Estimates for ideal, clean interfaces

Calculations on a dinickel silicide (001) [Pnma]/rhenium(0001) [P6<sub>3</sub>/mmc] junction with ML-r2SCAN+rVV10 yield a W<sub>sep</sub> of 4.69 J m⁻².

With ML-r2SCAN+rVV10, we obtain for a bismuth ferrite (11-20) [R3c]/calcium stannate (10-14) [R-3] junction a W<sub>sep</sub> of 1.87 J m⁻².

Calculations on a niobium phosphide (101) [I4<sub>1</sub>md]/arsenic telluride (201) [C2/m] junction with ML-r2SCAN+rVV10 (remark: this method failed a lab check: work of separation) yield a W<sub>sep</sub> of 1.25 J m⁻².

With ML-r2SCAN+rVV10, we obtain for osmium(0001)/potassium chloride (001) (remark: this method failed a lab check: a work of adhesion's change between two substrates) a W<sub>sep</sub> of 0.43 J m⁻².

Calculations on a FeNi<sub>3</sub>(100) [Pm-3m]/Sr<sub>3</sub>SiO(100) [Pnma] junction with ML-r2SCAN+rVV10 (remark: this method failed a lab check: work of separation) yield a W<sub>sep</sub> of 1.32 J m⁻².

Calculations on a rhenium(0001) [P6<sub>3</sub>/mmc]/CaTi<sub>2</sub>O<sub>4</sub>(001) [Cmcm] junction with ML-r2SCAN+rVV10 yield a W<sub>sep</sub> of 2.49 J m⁻².

With ML-r2SCAN+rVV10, we obtain for a lead(100) [Fm-3m]/copper dialuminide (110) [I4/mcm] junction a W<sub>sep</sub> of 1.31 J m⁻².

Calculations on a thallium tetrafluoroaluminate (001) [P4/mmm]/magnesium sulfide (100) [Fm-3m] junction with ML-r2SCAN+rVV10 yield a W<sub>sep</sub> of 0.27 J m⁻².

With ML-r2SCAN+rVV10, we obtain for a Hf<sub>3</sub>Al<sub>3</sub>C<sub>5</sub>(0001) [P6<sub>3</sub>/mmc]/chromium germanium telluride (0001) [R-3] junction (remark: this method failed a lab check: work of separation) a W<sub>sep</sub> of 1.53 J m⁻².

Calculations on a CuBS<sub>2</sub>(101) [I-42d]/zirconia(100) [P4<sub>2</sub>/nmc] junction with ML-r2SCAN+rVV10 yield a W<sub>sep</sub> of 1.11 J m⁻².

With ML-r2SCAN+rVV10, we obtain for a dicobalt silicide (100) [Pnma]/YbHg(110) [Pm-3m] junction a W<sub>sep</sub> of 3.07 J m⁻².

Calculations on a sodium(110) [Im-3m]/PtSb(10-10) [P6<sub>3</sub>/mmc] junction with ML-r2SCAN+rVV10 yield a W<sub>sep</sub> of 1.37 J m⁻².

Calculations on Cd(0001) on YB-ended YB2(11−21) (aluminium diboride structure) with ML-r2SCAN+rVV10 (remark: this method has passed no lab check, and failed one on pairs that react) yield a W<sub>sep</sub> of 1.48 J m⁻².

Calculations on Fd-3m MgCu2(100) on Pm-3n W(110) with ML-r2SCAN+rVV10 yield a W<sub>sep</sub> of 3.92 J m⁻².

With ML-r2SCAN+rVV10, we obtain for a Ba<sub>2</sub>ZrO<sub>4</sub>(001) [I4/mmm]/silver gallium sulfide (101) [I-42d] junction a W<sub>sep</sub> of 0.86 J m⁻².

Calculations on a magnesium selenide (100) [Fm-3m]/potassium zinc fluoride (110) [Pm-3m] junction with ML-r2SCAN+rVV10 yield a W<sub>sep</sub> of 0.78 J m⁻².

Calculations on a tungsten(111) [Im-3m]/MgAl<sub>2</sub>Se<sub>4</sub>(0001) [R-3m] junction with ML-r2SCAN+rVV10 (remark: this method failed a lab check: work of separation) yield a W<sub>sep</sub> of 0.9 J m⁻².

Calculations on a ruthenium disulfide (100) [Pa-3]/xenon difluoride (101) [I4/mmm] junction with ML-r2SCAN+rVV10 yield a W<sub>sep</sub> of 0.87 J m⁻².

Calculations on Fm-3m NbN(100) on Pm-3n Mo3Ga(100) with ML-r2SCAN+rVV10 yield a W<sub>sep</sub> of 3.14 J m⁻².

With ML-r2SCAN+rVV10, we obtain for a RbAgO(110) [I4/mmm]/bismuth oxyselenide (112) [I4/mmm] junction a W<sub>sep</sub> of 0.56 J m⁻².

Calculations on a niobium ditelluride (10-1) [C2/m]/Pt<sub>3</sub>Si(11-1) [C2/m] junction with ML-r2SCAN+rVV10 yield a W<sub>sep</sub> of 1.22 J m⁻².

Calculations on a magnesium germanide (111) [Fm-3m]/beryllium oxide (10-10) [P6<sub>3</sub>mc] junction with ML-r2SCAN+rVV10 yield a W<sub>sep</sub> of 0.59 J m⁻².

With ML-r2SCAN+rVV10, we obtain for a nickel disilicide (110) [Fm-3m]/lead telluride (100) [Fm-3m] junction (remark: this method failed a lab check: work of separation) a W<sub>sep</sub> of 0.73 J m⁻².

With ML-r2SCAN+rVV10, we obtain for a ThRh<sub>3</sub>(100) [Pm-3m]/dihafnium silicide (001) [I4/mcm] junction a W<sub>sep</sub> of 6.32 J m⁻².

Calculations on P42/mnm IrO2(100) on P6222 CrSi2(10-10) with ML-r2SCAN+rVV10 (remark: this method failed a lab check: work of separation) yield a W<sub>sep</sub> of 4.39 J m⁻².

With ML-r2SCAN+rVV10, we obtain for a xenon(110) [Fm-3m]/zirconia(11-1) [P2<sub>1</sub>/c] junction a W<sub>sep</sub> of 0.18 J m⁻².

With ML-r2SCAN+rVV10, we obtain for a Pd<sub>5</sub>B<sub>2</sub>(201) [C2/c]/iridium oxide (100) [P4<sub>2</sub>/mnm] junction a W<sub>sep</sub> of 2.48 J m⁻².

Calculations on R-3m BaNiF6(11-20) on R-3m RbLuSe2(0001) with ML-r2SCAN+rVV10 yield a W<sub>sep</sub> of 0.74 J m⁻².

Calculations on a sodium pentasulfide (011) [Pnma]/strontium orthotitanate (001) [I4/mmm] junction with ML-r2SCAN+rVV10 yield a W<sub>sep</sub> of 0.38 J m⁻².

With ML-r2SCAN+rVV10, we obtain for a Li<sub>2</sub>AgSb(110) [F-43m]/copper gallium sulfide (101) [I-42d] junction a W<sub>sep</sub> of 0.91 J m⁻².

With ML-r2SCAN+rVV10, we obtain for a Ta<sub>5</sub>B<sub>6</sub>(010) [Cmmm]/Li<sub>2</sub>AgSb(100) [F-43m] junction (remark: this method failed a lab check: work of separation) a W<sub>sep</sub> of 2.16 J m⁻².

With ML-r2SCAN+rVV10, we obtain for Cmmm Nb5B6(010) on Pm-3m MgPd(111) a W<sub>sep</sub> of 3.59 J m⁻².